Surrogate-model predictions

## α-Al2O3, Sn on Al's site next to interstitial Co
ML-estimated HSE06 results
remark: shallow levels aren't counted
0/-1 level relative to the VBM: 6.89 eV

## bixbyite Y2O3, P at a site normally held by O immediately neighbouring Mn on the Y sublattice
ML-HSE06 results
remark: shallow levels aren't counted
ε(+4/+3) − E_V: 1.75 eV

## polar orthorhombic HfO2, one Si atom in place of a host Hf atom next to the Nb_Hf substitutional defect
estimated HSE06 results
remark: shallow levels aren't counted
E(0/-1) − E_VBM: 4.56 eV

## rutile GeO2, Ca_Ge substitutional defect immediately neighbouring Lu at a site normally held by Ge
estimated HSE06 results
remark: shallow levels aren't counted
transition level for -2/-3 relative to the VBM: 1.96 eV